1. interface between Rh (111) and BiOCl (001) (matlockite type): ML-r2SCAN+rVV10 with HSE06 band edges electron barrier 0.05 eV
2. interface between Al (111) and Zr-ended CaZrO₃ (010) (orthorhombic perovskite type): ML-r2SCAN+rVV10 with HSE06 band edges electron barrier 1.52 eV
3. interface between AgMg (110) and TeO₂ (101) (paratellurite type): ML-r2SCAN+rVV10 with HSE06 band edges electron barrier 1.31 eV
4. interface between Ni (001) and BN (0001) (layered boron nitride structure): ML-r2SCAN+rVV10 with HSE06 band edges electron barrier 2.82 eV